Approximate values: calculated results with some random noise added.

Turning to a pair made of substitutional Hf on the In site and substitutional Ga on the In site in cubic In2O3, the approximate HSE pair binding energy for neutral defects (> 0 is attractive) amounts to about -0.29 eV.
Estimated ideal work of separation (unrelaxed) for 1L-GaTe contacted by CuZn (110) (approximate r2SCAN+rVV10): about 0.36 J m-2.
The energy barrier for migration within the (0 0 1) plane for Mo migration by the interstitial mechanism in GaN (P63mc, wurtzite, charge +2, unpaired electrons: 2), according to approximate HSE, is about 1.23 eV.
If you need the ideal work of separation for As2Te3 (100) on a TiS2 (0001) substrate, approximate r2SCAN+rVV10 gives 0.13 J m-2.
Our approximate HSE estimate of the energy barrier for three-dimensional migration for Ar migration by the interstitial mechanism in BAs (F-43m, zinc-blende, charge 0) is 1.45 eV.
In approximate HSE, the energy barrier for migration within the (0 0 1) plane associated with diffusion of interstitial Hf in rhombohedral FOY (net charge +4) (remark: r2SCAN's barrier changed by +0.34 eV from the smaller supercell to the larger, so it may not be converged in the cell's size; In r2SCAN the search met a form with two or more host atoms on other elements' sites, 3.1 eV under the path's top; The lowest form's or the saddle's largest moves, in the smaller cell and then in HSE06, add up to over 0.8 Å, so HSE06's value is less sure) is 3.43 eV.
The approximate r²SCAN prediction for the relative energy (Si site in the 3rd Si atomic layer vs. main interface site) of the Ge/Si(001) heterostructure with an interfacial Ge or Si atom replaced by Sb (1.69×10¹⁴ per cm²) is about 0.1 eV.
For substitutional Ti on the W site in 2H-Se2W (P63/mmc), the approximate r²SCAN E(0/−1) - E_VBM is about 0.34 eV.
For GaS (0001) on a SrTa4O11 (11-20) substrate, approximate r2SCAN+rVV10 gives the ideal work of separation as about 0.04 J m-2.
Method: approximate r²SCAN; property: pair binding energy for (F_i-F_i)^0 from F_i^0 + F_i^0 (> 0 is attractive); structure: a pair made of interstitial F and interstitial F in α-CaF2; value: 0.28 eV.
Evaluating the pair binding energy for neutral defects (> 0 is attractive) for a pair made of H in an interstitial position and a Zn monovacancy in cubic SeZn with approximate HSE gives 2.98 eV.
Q: What is the approximate r2SCAN with HSE06 band edges hole barrier height for the CoGa/GaAs (001) metal-semiconductor junction (remark: this method failed a lab check: a barrier's change between two contacts on one III–V crystal; this method failed a lab check: a barrier's change between two nitrides or other such compounds on Si or Ge)? A: about 1.04 eV.
For the relative energy ΔE at the substitutional Ga site in the third atomic layer of GaN (main interface site taken as zero) for Fe substituting for Ga or In at the In0.25Ga0.75N/GaN(0001) interface (2.85×10¹⁴ per cm²) (remark: a nearly equal site gives another shift), the approximate r²SCAN value is 0.03 eV.
In the approximate r²SCAN description of diffusion of interstitial Be in zircon-type O4SiZr (doubly positive), the migration energy (Em) parallel to [0 0 1] is 0.1 eV.
Modelling PtS2/InSe bilayer (remark: this method failed a lab check: barrier for holes) with approximate r2SCAN+rVV10 with HSE06 band edges, one finds that the valence band offset ΔEv (positive if lower in PtS2) is about 0.5 eV.
